| Formula | Space group | Theory | Plasma frequency ωp [eV] |
|---|---|---|---|
| MnGaCoGe | P4/mmm | ML-DFT-r2SCAN | 4.66 |